Machine-learning estimates, not calculations

cubic InP in F4̄3m, #216, As–Ni complex (As_{In}–Ni_{In}) / ML-estimated HSE06 hybrid DFT / complex binding energy for EF at the VBM (> 0 is attractive) 0.21 eV
α-Al₂O₃, Cr–O complex (Crᵢ–Oᵢ) / ML-predicted HSE06 hybrid DFT / complex binding energy for (Crᵢ–Oᵢ)⁺⁴ from Crᵢ⁺³ + Oᵢ⁺¹ (> 0 is attractive) -0.74 eV
β-Ga₂O₃ in C2/m, #12, As–H complex (As_{Ga}–Hᵢ) / ML-predicted HSE06 hybrid DFT / complex binding energy for (As_{Ga}–Hᵢ)⁺³ from As_{Ga}⁺² + Hᵢ⁺¹ (> 0 is attractive) -0.62 eV
zinc-blende SiGe in F-43m, Mg on Ge's site next to Pt on Si's site, an ordered alloy / estimated HSE06 hybrid DFT / complex binding energy for EF at the CBM (> 0 is attractive) 0.1 eV